O30H18N6 [P-6m2, hexagonal]
functional: ML-r²SCAN+rVV10
hole effective mass m_h*: 9.7 m₀

Ce4PuS10 [I4/m, tetragonal]
functional: ML-DFT (r2SCAN)
hole effective mass m_h*: 1.21 m₀

ZnU2O6 [P321]
functional: ML-DFT (r2SCAN)
hole effective mass m_h*: 38 m₀

Mg13Mn2Ga4Se7S14 [R-3]
functional: ML-DFT (r2SCAN)
hole effective mass m_h*: 4.6 m₀

Sr4Ag2Te2F21 [P21]
functional: ML-DFT (r2SCAN)
hole effective mass m_h*: 20.0 m₀

CaLa2SnO6 [R3, rhombohedral]
functional: ML-DFT (r2SCAN)
hole effective mass m_h*: 3.3 m₀

C24H28B2CaN16O2 [P-1, triclinic]
functional: ML-r²SCAN+rVV10
hole effective mass m_h*: 14.3 m₀

Mg3Se2S [I-4m2, tetragonal]
functional: ML-r²SCAN+rVV10
hole effective mass m_h*: 1.42 m₀

C8H8S4 [P2_1/c, monoclinic]
functional: ML-r²SCAN+rVV10
hole effective mass m_h*: 3.6 m₀

KH2SBr [Pmma, orthorhombic]
functional: ML-r²SCAN+rVV10
hole effective mass m_h*: 1.82 m₀

AgHg3Cl8 [P-1]
functional: ML-r²SCAN+rVV10
hole effective mass m_h*: 5.7 m₀

Ba2CeMoO6 [I4/m, tetragonal]
functional: ML-r²SCAN+U
hole effective mass m_h*: 4.7 m₀

CsY2F7 [Cmmm, orthorhombic]
functional: ML-DFT (r2SCAN)
hole effective mass m_h*: 7.0 m₀

Ca2TlZnCr2O12 [P1, triclinic]
functional: ML-r²SCAN+U
hole effective mass m_h*: 13.6 m₀

CsK2CaF5 [Immm]
functional: ML-DFT (r2SCAN)
hole effective mass m_h*: 8.3 m₀

K2Mg3GeP4 [C222, orthorhombic]
functional: ML-r²SCAN+rVV10
hole effective mass m_h*: 0.87 m₀

ordered Na0.4K0.6Br [C2/m, monoclinic]
functional: ML-r²SCAN+rVV10
hole effective mass m_h*: 3.19 m₀

AgV4O10 [P1, triclinic]
functional: ML-r²SCAN+U
hole effective mass m_h*: 8.9 m₀

S10H8B2P4F4 [C2/m, monoclinic]
functional: ML-r²SCAN+rVV10
hole effective mass m_h*: 2.53 m₀

MgTiSn2O7 [P1]
functional: ML-DFT (r2SCAN)
hole effective mass m_h*: 3.5 m₀

C13H16N2O2 [Cc, monoclinic]
functional: ML-r²SCAN+rVV10
hole effective mass m_h*: 11.2 m₀

CaPb2O2Br2 [C2, monoclinic]
functional: ML-DFT (r2SCAN)
hole effective mass m_h*: 2.09 m₀

BaTa2O6 [Pm-3, cubic]
functional: ML-DFT (r2SCAN)
hole effective mass m_h*: 2.58 m₀

CaLaGaMoO6 [Pc, monoclinic]
functional: ML-r²SCAN+U
hole effective mass m_h*: 8.1 m₀